Estimated by a model fitted to DFT

formula, space group, case, method, remark, result
wurtzite AlN, P63mc, Ca on Al's site next to interstitial Fe, surrogate HSE06, -, binding energy with pair and constituents neutral 3.34 eV
monoclinic HfO2, -, N_i interstitial beside Se replacing an O atom, ML-predicted HSE06, -, binding energy (positive if they attract) (Se_O(+6) + N_i(+2) → Se_O–N_i(+8)) -1.9 eV
diamond cubic Si, Fd-3m, complex of Pd occupying one Si site and the C interstitial at nearest-neighbour separation, ML-predicted HSE06, -, binding energy (positive if they attract) (Fermi level at the conduction band's bottom) 1.58 eV
monoclinic ZrO2, P21/c, Sn on Zr's site next to interstitial F, ML-estimated HSE06, -, "energy lowering upon pairing, Sn_Zr(0) + F_i(-1) → Sn_Zr–F_i(-1) 0.09 eV"
alpha-Al2O3, R-3c, Cl-on-O substitution with the Mn interstitial as its nearest neighbour, ML-estimated HSE06, -, charge-neutral pair binding energy 1.92 eV
α-quartz SiO2, P3221, substitutional Sn on the Si sublattice beside substitutional Sn on the Si sublattice, surrogate HSE06, shallow levels aren't counted, ε(0/-1) referenced to the valence band edge 5.94 eV
Sc2O3, Ia-3, "migration of interstitial sulfur, bixbyite, charge 0", ML-estimated r2SCAN, -, kinetic barrier to long-range diffusion 1.34 eV
GaAs, -, "Pd(i) in the +1 charge state, zinc-blende", surrogate r2SCAN, -, kinetic barrier to long-range diffusion 0.25 eV